| compound | symmetry | system | theory | antisite pair formation energy (nearby sites) [eV] |
|---|---|---|---|---|
| CaPtZnRh2 | P4/nmm | Pt and Zn on each other's sites, charge: 0 | ML-r2SCAN | 0.52 |
| Sr3SbO6 | R-3 | (Sr_Sb + Sb_Sr) defect complex, charge: 0 | ML-r2SCAN | 2.35 |
| strontium gallium molybdenum oxide (Sr2GaMoO6) | P21/c | (Ga_Mo + Mo_Ga) defect complex, charge: 0 | ML-r2SCAN+U | 0.37 |
| Ni-Pt compound NiPt | C2/m | (Ni_Pt + Pt_Ni) defect complex, charge: 0 | ML-r2SCAN | 0.27 |
| ordered NaAlSe0.5S1.5 | C2 | (Na_Se + Se_Na) defect complex, charge: 0 | ML-r2SCAN+rVV10 | 3.35 |
| magnesium beryllium cadmium selenide (MgBe2Cd2Se5) | I-4m2 | (Cd_Mg + Mg_Cd) defect complex, charge: 0 | ML-r2SCAN+rVV10 | -0.19 |
| titanium copper germanide (TiCu6Ge6) | P6/mmm | (Cu_Ti + Ti_Cu) defect complex, charge: 0 | ML-r2SCAN | 1.08 |
| Zr2Rh | I4/mcm | Rh and Zr on each other's sites, charge: 0 | ML-r2SCAN | 1.97 |